{"formula": "crystalline YN on amorphous Al2O3 with 2 O/nm² between them", "xc": "ML-r²SCAN", "remark": "a learned potential made the glass", "unrelaxed work of separation [J/m2]": 3.23}
{"formula": "tungsten antimonide W2Sb", "sg": "No. 58", "xc": "ML-r²SCAN", "predicted energy gap [eV]": 0.00}
{"formula": "ScIrS3", "sg": "C2/m", "xc": "ML-r²SCAN+rVV10", "CBM effective mass [m₀]": 0.79}
{"formula": "1L TiS3 contacted by HfSiS", "xc": "ML-r²SCAN+rVV10", "unrelaxed work of separation W_sep [J/m2]": 0.33}
{"formula": "LaYF6", "sg": "P42/m", "xc": "ML-GW (G₀W₀@r²SCAN)", "predicted energy gap [eV]": 11.26}
{"formula": "ordered Cu3Ge0.75Si0.25", "sg": "No. 166", "xc": "ML-r²SCAN", "predicted energy gap [eV]": 0.00}
{"formula": "Cu(110) [Fm-3m] with an YSi(001) [Cmcm] overlayer, lattice match 3", "xc": "ML-r²SCAN+rVV10", "remark": "this method failed a lab check", "separation work [J/m2]": 2.57}
{"formula": "strontium calcium iridium oxide SrCaIr2O5", "sg": "No. 14", "xc": "ML-r²SCAN", "bulk modulus K [GPa]": 152}
{"formula": "amorphous Al0.39Si0.36La0.25O0.672N0.672", "xc": "ML-r²SCAN+rVV10", "remark": "a learned potential made the glass", "mass per unit volume [g/cm^3]": 4.13}
{"formula": "C18H20", "sg": "P-31c", "xc": "ML-r²SCAN+rVV10", "shear modulus G [GPa]": 5.3}
{"formula": "PrAl(BO3)2", "sg": "R-3", "xc": "ML-r²SCAN", "r2SCAN-calculated ε_inf": 3.31}
{"formula": "Bi4TaO7Cl3", "sg": "No. 7", "xc": "ML-r²SCAN+rVV10", "heat of formation [eV atom⁻¹]": -1.85}